Q: What does ML-r2SCAN meta-GGA give for Sr2InGe3 (Fmmm)?
A: The CIELAB lightness L* is 68.6.

Task: estimate the ML-r2SCAN meta-GGA result for SnCu2La2 (No. 127).
Answer: CIELAB lightness L* 77.3

Q: What does ML-r2SCAN meta-GGA give for AlCu2AgBa2 (No. 72)?
A: The CIELAB lightness L* is 82.7.

Q: What does ML-r2SCAN meta-GGA give for Ta2NbN3 (Cmcm)?
A: The CIELAB lightness L* is 76.4.

Q: What does ML-r2SCAN meta-GGA give for Pt12Ru12Tl4Se3 (No. 5)?
A: The CIELAB lightness L* is 82.9.

Task: estimate the ML-r2SCAN meta-GGA result for Ir2WV (No. 123).
Answer: CIELAB lightness L* 81.6

Task: estimate the ML-r2SCAN meta-GGA result for BiMgO (No. 44).
Answer: CIELAB lightness L* 78.1

Task: estimate the ML-r²SCAN+rVV10 result for CuSr2AsP (No. 36).
Answer: CIELAB lightness L* 57.6

Q: What does ML-r2SCAN meta-GGA give for La2NiIrZn4 (Amm2)?
A: The CIELAB lightness L* is 78.5.

Q: What does ML-r²SCAN+rVV10 give for La19Ti3Bi2Sb23 (Pm)?
A: The CIELAB lightness L* is 70.5.

Task: estimate the ML-r2SCAN meta-GGA result for ScLa5S6 (No. 12).
Answer: CIELAB lightness L* 65.4

Q: What does ML-r2SCAN meta-GGA give for La2ZnPdN (P4/mmm)?
A: The CIELAB lightness L* is 72.3.

Task: estimate the ML-r2SCAN meta-GGA result for Co4Hf3Ge2 (No. 189).
Answer: CIELAB lightness L* 76.4

Q: What does ML-r2SCAN meta-GGA give for V2PtIr3 (Cmmm)?
A: The CIELAB lightness L* is 85.1.

Task: estimate the ML-r²SCAN+rVV10 result for BaAl2Bi2 (P21/m).
Answer: CIELAB lightness L* 77.3

Task: estimate the ML-r2SCAN meta-GGA result for Ca2Pt4AlSi3 (P-4m2).
Answer: CIELAB lightness L* 81.1

Task: estimate the ML-r2SCAN meta-GGA result for IrCu2Mg8 (No. 12).
Answer: CIELAB lightness L* 86.4

Task: estimate the ML-r2SCAN meta-GGA result for Au2Zr6N (No. 12).
Answer: CIELAB lightness L* 79.0

Task: estimate the ML-r2SCAN meta-GGA result for Rh6Co4In4HfLa3 (No. 12).
Answer: CIELAB lightness L* 78.4

Q: What does ML-r2SCAN meta-GGA give for Ru2Pd2Ag2Ni3Mn (No. 156)?
A: The CIELAB lightness L* is 85.3.

Q: What does ML-r2SCAN meta-GGA give for CuRhInSi (No. 216)?
A: The CIELAB lightness L* is 77.3.

Q: What does ML-r2SCAN meta-GGA give for YPd2 (No. 62)?
A: The CIELAB lightness L* is 75.2.

Task: estimate the ML-r2SCAN meta-GGA result for Cu6ScCa (No. 187).
Answer: CIELAB lightness L* 79.2

Task: estimate the ML-r2SCAN meta-GGA result for ZnLuYLa (No. 107).
Answer: CIELAB lightness L* 80.5

Task: estimate the ML-r2SCAN meta-GGA result for Sc2Pt4GaAl (P-3m1).
Answer: CIELAB lightness L* 72.9

Q: What does ML-r2SCAN meta-GGA give for Co8Fe4Ga14Al5 (No. 12)?
A: The CIELAB lightness L* is 76.4.

Q: What does ML-r2SCAN meta-GGA give for Sn3Ca5Sr2N2 (No. 65)?
A: The CIELAB lightness L* is 68.6.

Task: estimate the ML-r²SCAN+rVV10 result for CuRu2Y3 (No. 123).
Answer: CIELAB lightness L* 74.8

Task: estimate the ML-r2SCAN meta-GGA result for Ga2La3Y2 (No. 12).
Answer: CIELAB lightness L* 80.5

Task: estimate the ML-r2SCAN meta-GGA result for Y10Co2Zr (No. 63).
Answer: CIELAB lightness L* 78.1

Task: estimate the ML-r2SCAN meta-GGA result for PtMn5 (No. 123).
Answer: CIELAB lightness L* 76.6

Q: What does ML-r2SCAN meta-GGA give for Ru4Ag5Ga2Zr3 (No. 82)?
A: The CIELAB lightness L* is 78.1.